Ag2HgGeTe2Se2 [C2], holmium incorporated on the silver sublattice | ML-HSE06 (remark: further charges may be stable; 4f levels left out) | ε(+/0) − E_v: 0.58 eV
YbCr2Zn20 [Fd-3m], interstitial zinc (Zn_i) diffusion, path: the easiest | ML-r²SCAN on a learned potential's paths | activation barrier for hopping: 0.12 eV
HSr7Cu16O24 [Pmm2] | ML-r²SCAN+U | predicted band gap E_g: 0.34 eV
Hf0.66Zr0.18Ga0.16O1.92 glass | ML-r²SCAN+rVV10 (remark: a learned potential made the glass) | E: 143 GPa
TaNb2Fe [I4/mmm], (105) surface | ML-RPBE | DFT (RPBE) adsorption energy for N*: -2.23 eV
KBe4P3 [P4/mmm], neutral vacancy on the beryllium sublattice, at the Be-rich extreme | ML-r2SCAN | E_form: 1.66 eV
C6H6BrCdNO3 [P-1] | ML-r²SCAN+rVV10 | hole mass: 6.6 m_e
In3SiCN3 [P3m1], (11-20) surface | ML-r2SCAN | VBM depth below vacuum: 4.86 eV